{"compound": "CaLaMgAl2Ti3O12(OH)", "space_group": "P2_1/m", "system": "at 300 K", "method": "ML-r²SCAN", "90% thermal conductivity accumulation frequency [1/cm]": 329}
{"compound": "BaIn2Ge3O10", "space_group": "P-1", "system": "at 300 K", "method": "ML-r²SCAN", "heat-carrier mean free path (median) [nm]": 34.6}